formula, symmetry, functional, result
Li2BeZnMo3Se6, P21/c, "ML-r2SCAN, quasi-harmonic to first order", mean linear thermal expansion coefficient at 300 K from r2SCAN 12.8 10⁻⁶/K
Hf4Ti2Si3, C2/m, "ML-r2SCAN, quasi-harmonic to first order", mean linear thermal expansion coefficient at 300 K from r2SCAN 7.3 10⁻⁶/K
Hf7Mo, Im-3m, ML-r2SCAN, average linear thermal expansivity at T = 300 K 7.3 10⁻⁶/K
Zn5Te2Pb3Se9O8, R3c, "ML-r2SCAN, quasi-harmonic to first order", mean linear thermal expansion coefficient at 300 K from r2SCAN 10.7 10⁻⁶/K
Gd5Fe2B6, R-3m, "ML-r2SCAN+rVV10, quasi-harmonic to first order", mean linear thermal expansion coefficient at 300 K from r2SCAN 8.8 10⁻⁶/K
MgRu2B, Cmcm, "ML-r2SCAN, quasi-harmonic to first order", mean linear thermal expansion coefficient at 300 K from r2SCAN 8.6 10⁻⁶/K
Lu3TiV3O14, P2/c, "ML-r2SCAN, quasi-harmonic to first order", mean linear thermal expansion coefficient at 300 K from r2SCAN 6.0 10⁻⁶/K
Ga3O3N, P63/m, "ML-r2SCAN, quasi-harmonic to first order", mean linear thermal expansion coefficient at 300 K from r2SCAN 2.1 10⁻⁶/K
Ni5Rh5Se12, P-1, "ML-r2SCAN, quasi-harmonic to first order", mean linear thermal expansion coefficient at 300 K from r2SCAN 10.3 10⁻⁶/K
Rh3In, P63/mmc, "ML-r2SCAN, quasi-harmonic to first order", mean linear thermal expansion coefficient at 300 K from r2SCAN 10.7 10⁻⁶/K
C7H8MnO7, P3221, ML-r2SCAN, average linear thermal expansivity at T = 300 K 16.4 10⁻⁶/K
CaSc8In4Co7, P4/mbm, ML-r2SCAN, average linear thermal expansivity at T = 300 K 12.0 10⁻⁶/K
Ba3Al2CS3O8, I-42d, "ML-r2SCAN, quasi-harmonic to first order", mean linear thermal expansion coefficient at 300 K from r2SCAN 10.7 10⁻⁶/K
Zr3Mn5Ga3O2, P63/mcm, ML-r2SCAN, average linear thermal expansivity at T = 300 K 11.9 10⁻⁶/K
NbFeSi2, Pbam, ML-r2SCAN, average linear thermal expansivity at T = 300 K 7.9 10⁻⁶/K
Ba6RhAu, C2/m, "ML-r2SCAN, quasi-harmonic to first order", mean linear thermal expansion coefficient at 300 K from r2SCAN 17.4 10⁻⁶/K